Surrogate-model predictions

| compound | symmetry | system | functional | result |
|---|---|---|---|---|
| zincblende AlAs | F-43m | S on the As site paired with Sr on the Al site | ML-estimated HSE06 | association energy for Fermi energy at the conduction band edge (positive if bound) 1 eV |
| h-BN | - | H in an interstitial position paired with Ni in an interstitial position | ML-estimated HSE06 | association energy for H_i^• + Ni_i^× ⇌ (H_i-Ni_i)^• (positive if bound) 1.09 eV |
| beta-Si3N4 | - | Mg on the Si site paired with Zn on the Si site | estimated HSE06 | association energy for Mg_Si′ + Zn_Si′ ⇌ (Mg_Si-Zn_Si)′′ (positive if bound) 0.04 eV |
| zinc-blende SiGe | F-43m | Mg on Si's site next to interstitial Cu, an ordered alloy | ML-estimated HSE06 | association energy for Mg_Si′ + Cu_i^• ⇌ (Mg_Si-Cu_i)^× (positive if bound) 0.79 eV |
| 2H-WSe2 | - | Be on the W site paired with P on the Se site | ML-estimated HSE06 | association energy for Be_W^× + P_Se^× ⇌ (Be_W-P_Se)^× (positive if bound) 0.75 eV |
| Si2N2O | Cmc21 | Ca on the Si site paired with a N antisite on the O site | estimated HSE06 | association energy for neutral pair from neutral constituents (positive if bound) 1.57 eV |
| w-AlN | - | C on the N site paired with Na on the Al site | ML-HSE06 | association energy for C_N^•••• + Na_Al^• ⇌ (C_N-Na_Al)^••••• (positive if bound) 5.07 eV |
| diamond cubic Si | Fd-3m | Zr on Si's site next to interstitial Na | ML-estimated HSE06 | association energy for neutral pair from neutral constituents (positive if bound) 0.19 eV |
| monoclinic HfO2 | P21/c | As on O's site next to La on Hf's site | ML-HSE06 | association energy for As_O^••••• + La_Hf′ ⇌ (As_O-La_Hf)^•••• (positive if bound) 1.66 eV |
| zincblende ZnS | F-43m | Co in an interstitial position paired with N in an interstitial position | ML-predicted HSE06 | association energy for neutral pair from neutral constituents (positive if bound) 2.86 eV |
| sapphire (Al2O3) | - | Fe on the Al site paired with Si on the Al site | ML-estimated HSE06 | association energy for neutral pair from neutral constituents (positive if bound) 4.03 eV |
| 4H-SiC | P63mc | Pd on C's site next to Ta on C's site | estimated HSE06 | association energy for Pd_C^× + Ta_C^• ⇌ (Pd_C-Ta_C)^• (positive if bound) 0.68 eV |